Neural-network predictions for known or invented materials

ML-DFT-HSE06 run on H₁₃C₂₁S₂F₉ (C2/m) finished: predicted band gap = 2.84 eV
ML-DFT-HSE06 run on CsSb₂Cl₇ (P-1) finished: predicted band gap = 4.27 eV
ML-DFT-HSE06 run on CoFeIr₄Se₈ (F-43m) finished: predicted band gap = 1.17 eV
ML-DFT-HSE06 run on Rb₃EuF₆ (P2₁/c) finished: predicted band gap = 5.33 eV
ML-DFT-HSE06 run on Ca₄GaTa₃N₈ (R-3m) finished: predicted band gap = 0.00 eV
ML-DFT-HSE06 run on Mg₄AsCN₃ (Pm) finished: predicted band gap = 1.78 eV
ML-DFT-HSE06 run on Cs4KRb3Cl8O32 (C2/c) finished: predicted band gap = 7.16 eV
ML-GW (G0W0 from r2SCAN) run on BaLu₂CdTe₅ (P3) finished: predicted band gap = 2.01 eV
ML-DFT-HSE06 run on Rb₂Pr₂Sb₂O (C2/m) (remark: 4f levels left out) finished: predicted band gap = 1.06 eV
ML-DFT-HSE06 run on Hf3Al2Cu12SnS16 (P1) finished: predicted band gap = 1.90 eV
ML-DD-r2SCANH with spin-orbit coupling run on ZnScGaTiO₆ (P-1) finished: predicted band gap = 5.76 eV
ML-DFT-HSE06 run on Ca7Ni12MoO32 (P1) finished: predicted band gap = 2.06 eV
ML-DFT-HSE06 run on Cd₃HgI₃Br₈ (P-1) finished: predicted band gap = 1.45 eV
ML-DFT-HSE06 run on AcIn2SbAs2 (Pnnm) finished: predicted band gap = 0.33 eV
ML-DFT-HSE06 run on sodium trifluorozincate (NaZnF₃) (Pnma) finished: predicted band gap = 6.55 eV
ML-DFT-HSE06 run on SrMgSi₂O₆ (I4) finished: predicted band gap = 6.34 eV
ML-DFT-HSE06 run on La5In6Fe3SiPt8 (P4mm) finished: predicted band gap = 0.00 eV
ML-DFT-HSE06 run on dysprosium orthogallate (DyGaO₃) (P3m1) (remark: 4f levels left out) finished: predicted band gap = 4.85 eV
ML-DFT-HSE06 run on La₄Si₂O₇Se₃ (I4₁/amd) finished: predicted band gap = 3.41 eV
ML-HSEsol run on HgCd₁₅Be₁₆Te₃₂ (I-4m2) finished: predicted band gap = 2.24 eV
ML-DD-RSH-CAM with spin-orbit coupling run on Na₃Sc₃SnSe₈ (P1) finished: predicted band gap = 1.64 eV
ML-DD-r2SCANH with spin-orbit coupling run on Gd₃ReB₁₂O₂₆ (P4₂/nmc) finished: predicted band gap = 5.10 eV
ML-DFT-HSE06 run on K2OsCOCl5 (Pnma) finished: predicted band gap = 2.32 eV
ML-DFT-HSE06 run on Zn₂AlP (Cmcm) finished: predicted band gap = 0.00 eV
ML-DFT-HSE06 run on Zr2Si15Sn15C32 (Cm) finished: predicted band gap = 2.04 eV
ML-DFT-HSE06 run on fluorite-type radium difluoride finished: predicted band gap = 7.96 eV
ML-DFT-HSE06 run on La2Ce3Y2MnTe4S4 (P-1) finished: predicted band gap = 0.24 eV
ML-DFT-HSE06 run on PbGeTeF₆ (P312) finished: predicted band gap = 3.75 eV
ML-DFT-HSE06 run on Ge₂BTe (I-42d) finished: predicted band gap = 0.00 eV
ML-DFT-HSE06 run on Ba₂SrZnSe₄ (I-4m2) finished: predicted band gap = 2.33 eV
ML-DFT-HSE06 run on Ca6Te5Se (C2/m) finished: predicted band gap = 2.29 eV
ML-DFT-HSE06 run on MgTl₂TeMo₃O₁₃ (P-1) finished: predicted band gap = 3.91 eV